formula	symmetry	method	result
trigonal Ca5Ta4O15	P-3c1	ML-r2SCAN meta-GGA	ε_inf 4.24
orthorhombic ordered MgInAgTe1.5Se1.5	C222_1	ML-r2SCAN meta-GGA	ε∞ (r2SCAN) 6.91
orthorhombic ordered Cs0.5RbLi0.5O	Pnnm	ML-HSE06 hybrid DFT	ε_inf 3.05
orthorhombic MgV2O(PO4)2	Pnma	ML-HSE06 hybrid DFT	ε_inf 3.13
triclinic NiTc2O8	P-1	ML-HSE06 hybrid DFT	ε_inf 3.38
trigonal BaSc4Ti4O15	P-3c1	ML-r2SCAN meta-GGA	ε_inf 5.11
monoclinic TlSbO4	P2/c	ML-r2SCAN meta-GGA	ε_inf 5.42
monoclinic Cd2TaN3	C2/m	ML-r2SCAN meta-GGA	ε_inf 9.6
cubic HgGa2F6	Fd-3m	ML-HSE06 hybrid DFT	ε_inf 2.55
monoclinic BaLaF5	C2/c	ML-HSE06 hybrid DFT	ε_inf 2.44
orthorhombic DyOI	Pmmn	ML-HSE06 hybrid DFT	ε_inf 3.87
trigonal Sr2MgS3	P-3m1	ML-HSE06 hybrid DFT	ε_inf 4.53
triclinic CaMg3Fe4Ag8F28	P-1	ML-HSE06 hybrid DFT	ε_inf 2.59
trigonal LiZrAg2SbS5	P-3	ML-r2SCAN meta-GGA	ε∞ (r2SCAN) 9.8
SrO2	I4/mmm	ML-HSE06, on the structure from r2SCAN	high-frequency dielectric constant (HSE06) 2.95
cubic SbTlSe3	Pa-3	ML-r2SCAN and r2SCAN+rVV10	ε_inf 11.7
NaZnSnSb	P212121	ML-r2SCAN meta-GGA	ε∞ (r2SCAN) 20.0
orthorhombic RbTaO3	Cmcm	ML-r2SCANh	ε_inf 3.23
triclinic Lu2CdSb6Te13	P1	ML-r2SCAN and r2SCAN+rVV10	ε_inf 18.9
trigonal CdBeSe2	P3	ML-HSE06 hybrid DFT	ε_inf 5.99
trigonal SrCd2F6	P-31m	ML-r2SCAN+U and HSE06	ε_inf 2.16
Sr4N2S	Cmcm	ML-HSE06 hybrid DFT	ε_inf 5.49
tetragonal Rb2YbMgBi2	P-4m2	ML-HSE06 hybrid DFT	ε_inf 6.97
MnP2O4	I41/a	ML-HSE06 hybrid DFT	ε_inf 2.98
monoclinic In2Si3TeSe4	Pm	ML-r2SCAN and PBEsol+U	ε_inf 12.3
RbClO4	P6222	ML-r2SCAN meta-GGA	ε∞ (r2SCAN) 2.11
trigonal ScGeAsO6	P312	ML-r2SCAN meta-GGA	ε_inf 4.02
cubic KTiPdF7	Fm-3m	ML-HSE06 hybrid DFT	ε_inf 2.33
triclinic Rb4SiO4	P-1	ML-r2SCAN meta-GGA	ε_inf 2.61
orthorhombic ordered AgGe0.5Si0.5S2	Pmn2_1	ML-r2SCANh	ε_inf 6.75
Cu2MgSnTe4	Pmn21	ML-HSE06 hybrid DFT	ε_inf 9.2
monoclinic CuYTeS	C2/m	ML-HSE06 hybrid DFT	ε_inf 8.2